Estimates for ideal, clean interfaces

{"formula": "SnSe(010) [Cmcm]/tetragonal Ba2SnO4(001) interface", "xc": "ML-estimated r2SCAN+rVV10", "separation work [J m-2]": 0.67}
{"formula": "orthorhombic Zn2SnO4(010) [spinel (110)]/orthorhombic FeSe2(010) interface", "xc": "ML-estimated r2SCAN+rVV10", "separation work [J m-2]": 1.13}
{"formula": "P21/m HfTe3(001) on P4/nmm LaCuOSe(102)", "xc": "ML-estimated r2SCAN+rVV10", "remark": "this method failed a lab check: work of separation", "separation work [J m-2]": 0.58}
{"formula": "I41/amd Sn(110) on R32 Ni3Se2(10-11)", "xc": "ML-estimated r2SCAN+rVV10", "separation work [J m-2]": 1.21}
{"formula": "rhombohedral Bi4Se3(0001)/face-centered cubic Rh(111) interface", "xc": "ML-estimated r2SCAN+rVV10", "separation work [J m-2]": 1.69}
{"formula": "cubic CsH(110)/orthorhombic Sr2Ta2O7(010) interface", "xc": "ML-estimated r2SCAN+rVV10", "separation work [J m-2]": 0.61}
{"formula": "tetragonal InBi(001)/cubic TaIr3(100) interface", "xc": "ML-estimated r2SCAN+rVV10", "separation work [J m-2]": 2.95}
{"formula": "cubic Ir(100)/D03 LaMg3(111) interface", "xc": "ML-estimated r2SCAN+rVV10", "separation work [J m-2]": 4.35}